Crystal; Symmetry; Theory; Bulk modulus B_0 [GPa]
GeInO6Sb; P312, #149; ML-r2SCAN; 190